# Approximate values from a learned model for materials that may not exist

crystal  symmetry  case  theory  remark  result
C16H15ClN2Ge2S  P-1  -  ML-r2SCAN+rVV10 shifted to the HSE06 gap  -  energy at which direct absorption first reaches 10 per micrometre 3.45 eV
MgMnSe2  R3m  -  ML-r²SCAN  -  Young's modulus 43.4 GPa
Ba2AcAlTe5  Pnma  -  ML-r²SCAN  -  Young's modulus 39.0 GPa
Cs2RbVBr6  Fm-3m  -  ML-r2SCAN+U+rVV10 shifted to the HSE06 gap  -  refractive index n (λ = 589 nm) 1.80
Sr2PdAu3Sn4  P-4m2  -  ML-r²SCAN  -  lightness in the CIE L*a*b* color space 77.3
Ba2CuInS4  C222  -  ML-r2SCAN shifted to the HSE06 gap  -  refractive index n (λ = 589 nm) 2.55
Pd4ZnMg2  P1  -  ML-r²SCAN  -  DOS at the Fermi level (SOC included) 0.293 per eV per atom
CaMgGe2O6  C2/c  Sb on Ge's site  ML-HSE06  further charges may be stable  trap depth E_c − E_t (0/+1) 1.66 eV